Calculated results with some random noise added

| crystal | symmetry | case | functional | remark | result |
|---|---|---|---|---|---|
| monoclinic HfO2 | - | nearest-neighbor Mg_Hf–Zr_Hf pair | approximate DFT-HSE06 | - | binding energy (Fermi energy at mid-gap, positive = bound) -0.01 eV |
| 4H-SiC | P63mc | S on C's site next to Si on C's site | approximate DFT-HSE06 | - | binding energy (neutral defects, positive = bound) 0.8 eV |
| Si2N2O | Cmc21 | B on Si's site next to C on N's site | approximate DFT-HSE06 | B_Si–C_N(+2) has rearranged away from the named sites; the host may rearrange around B_Si–C_N(+2); B_Si–C_N can rearrange into a lower defect | binding energy (B_Si^+ + C_N^+ → (B_Si–C_N)^2+, positive = bound) 2.09 eV |
| alpha-GaN | - | nearest-neighbor Mg_Ga–S_N pair | approximate DFT-HSE06 | - | binding energy (Fermi energy at the valence band edge, positive = bound) 0.09 eV |
| monoclinic Ga2O3 | - | nearest-neighbor Cl_O–H_i pair | approximate DFT-HSE06 | - | binding energy (neutral defects, positive = bound) 0.21 eV |
| zincblende GaAs | - | nearest-neighbor S_As–Te_As pair | approximate DFT-HSE06 | the host may rearrange around S_As–Te_As(0) | binding energy (neutral defects, positive = bound) -0.39 eV |
| monoclinic ZrO2 | P2_1/c | nearest-neighbor F_O–Si_Zr pair | approximate DFT-HSE06 | some electrons of Si_Zr(-2) may be the host's own | binding energy (F_O^+ + Si_Zr^2- → (F_O–Si_Zr)^-, positive = bound) 0.57 eV |
| tungstenite (WS2) | P6_3/mmc | nearest-neighbor Ta_W–V_S pair | approximate DFT-HSE06 | - | binding energy (Ta_W^- + V_S^0 → (Ta_W–V_S)^-, positive = bound) 0.81 eV |
| rocksalt MgO | - | nearest-neighbor V_O–H_i pair | approximate DFT-HSE06 | the atom fills the vacancy | binding energy (neutral defects, positive = bound) 3 eV |
| ZB InP | - | nearest-neighbor N_P–Sn_In pair | approximate DFT-HSE06 | - | binding energy (neutral defects, positive = bound) -0.5 eV |
| diamond-cubic Ge | - | nearest-neighbor As_Ge–V_Ge pair | approximate DFT-HSE06 | - | binding energy (As_Ge^+ + V_Ge^2- → (As_Ge–V_Ge)^-, positive = bound) 1.19 eV |
| zincblende BN | - | nearest-neighbor C_N–V_B pair | approximate DFT-HSE06 | C_N–v_B can rearrange into a lower defect | binding energy (neutral defects, positive = bound) 2.16 eV |
| wurtzite AlN | - | nearest-neighbor B_Al–V_Al pair | approximate DFT-HSE06 | B_Al–v_Al can rearrange into a lower defect; v_Al can rearrange into a lower defect | binding energy (B_Al^0 + V_Al^+ → (B_Al–V_Al)^+, positive = bound) 0.67 eV |
| sapphire (Al2O3) | - | nearest-neighbor Ca_Al–Zn_Al pair | approximate DFT-HSE06 | - | binding energy (Ca_Al^0 + Zn_Al^0 → (Ca_Al–Zn_Al)^0, positive = bound) 0.74 eV |
| monoclinic InGaZnO4 | P2/m | nearest-neighbor Si_Ga–Zn_Ga pair, an ordered alloy | approximate DFT-HSE06 | - | binding energy (Fermi energy at the conduction band edge, positive = bound) 0.69 eV |
| hexagonal La2O3 | P-3m1 | nearest-neighbor V_La–V_O pair | approximate DFT-HSE06 | v_La–v_O(-5) may not be converged | binding energy (V_La^3- + V_O^2- → (V_La–V_O)^5-, positive = bound) -0.46 eV |